## amorphous Ge45Sn37Se10Te8 oxide
ML-r2SCAN+rVV10 results
remark: a learned potential made the glass
mass density (ρ): 5.0 g/cm^3

## amorphous Se0.47Si0.35Te0.18
ML-r2SCAN+rVV10 results
remark: a learned potential made the glass
mass density (ρ): 3.5 g/cm^3

## amorphous Ta68Ga32 oxide
ML-r2SCAN+rVV10 results
remark: a learned potential made the glass
mass density (ρ): 6.8 g/cm^3

## amorphous S0.69Te0.18Ge0.13
ML-r2SCAN+rVV10 results
remark: a learned potential made the glass
mass density (ρ): 3.1 g/cm^3

## amorphous S0.63Mn0.37
ML-r2SCAN+rVV10 results
remark: a learned potential made the glass
mass density (ρ): 3.7 g/cm^3

## amorphous Hf0.38Al0.25Y0.22Zr0.15O1.77
ML-r2SCAN+rVV10 results
remark: a learned potential made the glass
mass density (ρ): 6.6 g/cm^3

## Hf–Si–Na–O glass (22.4 at.% Hf, 10.2 at.% Si, 1.4 at.% Na and 66 at.% O)
ML-r2SCAN+rVV10 results
remark: a learned potential made the glass
mass density (ρ): 7.0 g/cm^3

## amorphous Sb0.74Se0.24Ga0.02
ML-r2SCAN+rVV10 results
remark: a learned potential made the glass
mass density (ρ): 5.9 g/cm^3